| formula | symmetry | functional | result |
|---|---|---|---|
| TlBe2AcF8 | I-4m2 | ML-DFT (r2SCAN) | predicted lowest direct bandgap 6.11 eV |
| Zr6MoRh5 | Cmmm, #65 | ML-DFT (r2SCAN) | C11 242 GPa |
| Mg15Al2Pd12Au14 | P-1 | ML-DFT (r2SCAN) | intensity reflection coefficient at 650 nm 75.3 % |
| Mn2HfAlB8 | P6/mmm, #191 | ML-DFT (r2SCAN) | electronic density of states at the Fermi level N(E_F) 0.160 per eV per atom |